Surrogate-model predictions

Compound, Theory, Work of separation per unit area [J/m2]
CdSnP2(110) on top of CuInSe2(110), ML-predicted r2SCAN+rVV10, 1.32